Values estimated by a neural network:

We ran ML-r²SCAN+rVV10 shifted to the HSE06 gap on BiIn$_{3}$S$_{6}$ (P2$_{1}$/m, no. 11) and found that its optical absorption edge at 1 μm⁻¹ (direct transitions only) is 2.59 eV.
When C$_{2}$CaLi$_{2}$O$_{6}$ (R$\bar{3}$, no. 148) is calculated with ML-r²SCAN+rVV10 shifted to the HSE06 gap, the optical absorption edge at 1 μm⁻¹ (direct transitions only) is 7.51 eV.
When AsCa$_{2}$MnO$_{6}$ (P2$_{1}$/m, no. 11) is calculated with ML-r²SCAN+U shifted to the HSE06 gap, the optical absorption edge at 1 μm⁻¹ (direct transitions only) is 2.76 eV.
When K$_{3}$MoO$_{8}$P$_{2}$ (P$\bar{3}$m1, no. 164) is calculated with ML-r²SCAN+U shifted to the HSE06 gap, the optical absorption edge at 1 μm⁻¹ (direct transitions only) is 4.17 eV.
We ran ML-r²SCAN+U shifted to the HSE06 gap on Cs$_{2}$O$_{9}$V$_{4}$ (I4/mmm, no. 139) and found that its optical absorption edge at 1 μm⁻¹ (direct transitions only) is 3.51 eV.
When MnO$_{24}$P$_{6}$Ti$_{5}$ (P1, no. 1) is calculated with ML-r²SCAN+U shifted to the HSE06 gap, the optical absorption edge at 1 μm⁻¹ (direct transitions only) is 1.30 eV.
We ran ML-r²SCAN shifted to the HSE06 gap on CaO$_{4}$RbV (P2$_{1}$/c, no. 14) and found that its optical absorption edge at 1 μm⁻¹ (direct transitions only) is 5.60 eV.
We ran ML-r²SCAN shifted to the HSE06 gap on AmO$_{6}$SbSr$_{2}$ (P2$_{1}$/c, no. 14) and found that its optical absorption edge at 1 μm⁻¹ (direct transitions only) is 3.00 eV.
We ran ML-r²SCAN+rVV10 shifted to the HSE06 gap on NdSCl (P21/c) and found that its optical absorption edge at 1 μm⁻¹ (direct transitions only) is 3.82 eV.
We ran ML-r²SCAN+U shifted to the HSE06 gap on O$_{12}$Ru$_{3}$VZn$_{4}$ (Cmcm, no. 63) and found that its optical absorption edge at 1 μm⁻¹ (direct transitions only) is 1.56 eV.
When Br$_{2}$Cu$_{4}$O$_{11}$Pb$_{4}$ (C2/c, no. 15) is calculated with ML-r²SCAN shifted to the HSE06 gap, the optical absorption edge at 1 μm⁻¹ (direct transitions only) is 2.48 eV.
When Na2Al2SiS6 (Cc) is calculated with ML-r²SCAN shifted to the HSE06 gap, the optical absorption edge at 1 μm⁻¹ (direct transitions only) is 4.80 eV.